# Properties predicted by machine learning (not first-principles results)

When amorphous Ti-doped GeO2 (3 cation % Ti) is calculated with ML-r2SCAN (remark: a learned potential made the glass), the estimated energy gap including band tails is 3.8 eV.
We ran ML-r2SCAN on amorphous HfO2 covered by crystalline CdW, with 4.5 O/nm² at the interface (remark: a learned potential made the glass) and found that its ideal work of separation with unrelaxed surfaces is 2.6 J/m².
When V4MoWO10 (P2_1) is calculated with ML-r²SCAN+U, the bulk modulus K is 204 GPa.
When P63/mmc Hf2S(0001) on R-3m Ba2NF(10-14) is calculated with ML-r²SCAN+rVV10 with HSE06 band edges (remark: this method failed a lab check), the n-type Schottky barrier height is 0.2 eV.
We ran ML-r²SCAN with hybrid band edges on amorphous Ga0.6Zr0.4O1.24N0.31 in contact with GaN (remark: a learned potential made the glass; this method failed a lab check) and found that its CBO (Ga0.6Zr0.4O1.24N0.31 relative to GaN) is 0.9 eV.
When K2ThBi4PbS14 (P2/m) is calculated with ML-r²SCAN+rVV10, the mh* is 1.4 mₑ.
We ran ML-HSE06 on arsenic-site tin in BeAs2 (C2/c) (remark: further charges may be stable) and found that its (0/−) charge transition level above the VBM is 0.1 eV.
When SrMoO4 (I41/a) is calculated with ML-r2SCAN, the electron effective mass is 3 mₑ.
We ran ML-HSE06 + spin-orbit coupling on the SiGe (Ge fraction 0.1875)–GaAsP (P fraction 0.5625) heterointerface on Si0.5Ge0.5(001) (remark: this method failed a lab check) and found that its CBO (GaAs0.4375P0.5625 relative to Si0.8125Ge0.1875) is 0.6 eV.
We ran ML-r2SCAN on an isolated Fe solute atom in bcc Ca and found that its solution energy relative to the elemental solute is 1.3 eV.
We ran ML-r²SCAN+rVV10 with HSE06 band edges on Bi2O3(010) with a Mo(110) overlayer and found that its n-type Schottky barrier height is 1.0 eV.
We ran ML-r2SCAN on NiAs deposited on 6H-SiC(0001) and found that its energy per unit interface area is 1.5 J/m².
When the (010) surface of Ba3Ge2Te4 (C2/c) (from the bulk band edges) is calculated with ML-r²SCAN+rVV10, the ionization energy is 4.1 eV.
We ran ML-r²SCAN+rVV10 with HSE06 band edges on selenium-site tellurium in CsSnSe3 (P-1) (remark: further charges may be stable) and found that its (0/−) charge transition level above the VBM is 1.9 eV.
When BaLa2Se3 (P-3m1) is calculated with ML-r²SCAN+rVV10, the estimated band gap is 0.0 eV.
We ran ML-r2SCAN on amorphous W58Si26Zr7P9 (remark: a learned potential made the glass) and found that its mass density ρm is 13.2 g/cm3.
When amorphous HfO2 covered by crystalline Zr3Mo, with 7 O/nm² at the interface is calculated with ML-r2SCAN (remark: a learned potential made the glass; this method failed a lab check), the gate electrode EWF is 3.5 eV.
When a tetragonal CsAuCl3(112)/cubic Ge(110) heterostructure, lattice match 2 is calculated with ML-r²SCAN+rVV10 with HSE06 band edges, the VBO (CsAuCl3 relative to Ge) is -0.9 eV.
When Na2MoS4 (Pnma) is calculated with ML-r2SCAN, the bulk modulus K is 20 GPa.
We ran ML-r²SCAN+rVV10 with HSE06 band edges on Sn(100) on LiYF4(112) (scheelite structure) and found that its n-type Schottky barrier height is 4.0 eV.
We ran ML-r²SCAN+rVV10 on C16H12Br2HgN4O2 (P-1) and found that its mh* is 5 mₑ.
When ZrNb6Mo5 (P3m1) is calculated with ML-PBEsol, the electrical resistivity at 300 K is 14 μΩ-cm.
We ran ML-r²SCAN on a learned potential's paths on Ra migration by the vacancy mechanism in Ra4PtO6 (R-3c) (charge: 2, path: the easiest) and found that its diffusion barrier is 1.3 eV.
We ran ML-r2SCAN on Hf20Ge12B (P2/m) and found that its estimated band gap is 0.0 eV.